Neural-network predictions for known or invented materials (not calculations)

Formula	Functional	Remark	Result
HoPO$_{4}$/4H-SiC	ML-r²SCAN with hybrid band edges	a learned potential made the glass; this method failed a lab check; 4f levels left out	ΔE$_{c}$ (HoPO$_{4}$ relative to 4H-SiC) 2.7 eV
Mg$_{0.8}$Zr$_{0.2}$O$_{1.2}$/Si	ML-r²SCAN with hybrid band edges	a learned potential made the glass; this method failed a lab check	ΔE$_{c}$ (Mg$_{0.8}$Zr$_{0.2}$O$_{1.2}$ relative to Si) 1.6 eV
Zr$_{0.8}$Hf$_{0.2}$O$_{1.22}$N$_{0.52}$/GaN	ML-r²SCAN with hybrid band edges	a learned potential made the glass; this method failed a lab check	ΔE$_{c}$ (Zr$_{0.8}$Hf$_{0.2}$O$_{1.22}$N$_{0.52}$ relative to GaN) 0.7 eV
Ti$_{0.9}$Sm$_{0.1}$O$_{1.19}$N$_{0.51}$/Ge$_{7}$Sn	ML-r²SCAN with hybrid band edges	a learned potential made the glass; this method failed a lab check; 4f levels left out	ΔE$_{c}$ (Ti$_{0.9}$Sm$_{0.1}$O$_{1.19}$N$_{0.51}$ relative to Ge$_{7}$Sn) 1.2 eV
Si$_{0.6}$Y$_{0.4}$O$_{1.1}$N$_{0.47}$/GaN	ML-r²SCAN with hybrid band edges	a learned potential made the glass; this method failed a lab check	ΔE$_{c}$ (Si$_{0.6}$Y$_{0.4}$O$_{1.1}$N$_{0.47}$ relative to GaN) 2.4 eV
P$_{0.7}$B$_{0.3}$O$_{2.2}$/GaN	ML-r²SCAN with hybrid band edges	a learned potential made the glass; this method failed a lab check	ΔE$_{c}$ (P$_{0.7}$B$_{0.3}$O$_{2.2}$ relative to GaN) 4.9 eV
amorphous Lu0.7Nb0.3O1.8 on GaN	ML-r²SCAN with hybrid band edges	a learned potential made the glass; this method failed a lab check	ΔE$_{c}$ (Lu$_{0.7}$Nb$_{0.3}$O$_{1.8}$ relative to GaN) 1.2 eV
Ho$_{0.7}$Zn$_{0.3}$O$_{1.35}$/Si$_{3}$Ge	ML-r²SCAN with hybrid band edges	a learned potential made the glass; this method failed a lab check; 4f levels left out	ΔE$_{c}$ (Ho$_{0.7}$Zn$_{0.3}$O$_{1.35}$ relative to Si$_{3}$Ge) 1.2 eV